* ordered CdTe0.25S0.75 (Pmm2), (0 1 0) face: an ML model of the study of adsorption in HSE06+D4 (starting from r2SCAN+rVV10's structures) adsorption energy E_ads of CO calculated using HSE06 with the D4 dispersion correction -0.34 eV
* KSi3Zn3 (Pmmn), (1 2 1) face: ML-r²SCAN E_ads of HCOO (r2SCAN) -2.42 eV